## rhombohedral CaMnBiBr [R-3m, #166]
ML-r2SCAN+rVV10 results
m_h: 1.00 mₑ